Estimates, from a fitted model

For each compound: ML-estimated volume per atom [Å³/atom]; ML-estimated Debye temperature [K]; ML-estimated Young's modulus [GPa]; ML-estimated shear modulus G [gigapascals]; ML-estimated bulk modulus [gigapascals]
K2CuSb = 31.9 178 24.2 9.5 19.4
Na<sub>2</sub>O<sub>9</sub>Si<sub>3</sub>Ti = 12.06 594 122 48.6 78
CsMnSe<sub>6</sub>Ta<sub>3</sub> = 24.3 175 60 23.6 45.5
Ca7K3Hf2 = 45.3 169 16.6 6.7 14.9
BO (P2<sub>1</sub>/c, no. 14) = 11.25 612 95 39.4 40.9
LaNaO<sub>7</sub>Ta<sub>2</sub> = 13.68 389 160 64 99
Ge<sub>2</sub>O<sub>7</sub>S<sub>3</sub>Tb<sub>4</sub> = 15.24 373 138 55 115
As<sub>2</sub>FGd = 19.26 269 94 37.8 72
CdEuNi = 22.2 200 65 24.6 52
P2H6I5F4 = 21.4 131 11.1 4.29 8.9
As<sub>6</sub>In<sub>3</sub>Na<sub>8</sub>Rb = 26.1 236 40.2 16.5 28.3
SrGd2PdO5 = 13.67 373 168 67 143
Al<sub>2</sub>FeH<sub>6</sub>N<sub>2</sub>O<sub>4</sub> = 8.71 552 94 36.3 65
Ge<sub>4</sub>HInLi<sub>2</sub>O<sub>11</sub> = 11.82 426 96 37.2 77
Cd<sub>2</sub>Cr<sub>2</sub>H<sub>2</sub>O<sub>9</sub> = 12.91 323 55 21.2 47.0
Sm2VFeF6 = 14.21 319 94 36.6 88